compound, space group, theory, L* value
tetragonal Ti2Fe2Rh2InSn, "P-4m2, no. 115", ML-r2SCAN, 75
Ca3Si3Pd2Au4, R-3m, ML-r2SCAN, 77
cubic Ca4La6FeBi8, "Fm-3m, no. 225", ML-r2SCAN+rVV10, 69
Mg2PdPt3Si4, P-4m2, ML-r2SCAN, 81
trigonal La2Pt4GaZn, "P-3m1, no. 164", ML-r2SCAN, 74
orthorhombic MgNbPtRh, "Amm2, no. 38", ML-r2SCAN, 79
orthorhombic Ba3V2Cu3, "Immm, no. 71", ML-r2SCAN, 75
tetragonal CaPdCuSi2, "I-4m2, no. 119", ML-r2SCAN, 75
orthorhombic Ba3GeMg4, "Pmmn, no. 59", ML-r2SCAN, 76
tetragonal Ru2AlAs, "P4/mmm, no. 123", ML-r2SCAN, 75
La15Zn2Ga5Sn3Au6, Amm2, ML-r2SCAN, 78
Sr3MgLi, Cmcm, ML-r2SCAN, 81
cubic FePd3B, "Pm-3m, no. 221", ML-r2SCAN, 82
BaSr2Au, R-3m, ML-r2SCAN, 85
tetragonal Cu15VAl4, "P4/mmm, no. 123", ML-r2SCAN, 83
monoclinic Ag2Ga5Ge5, "C2/m, no. 12", ML-r2SCAN, 86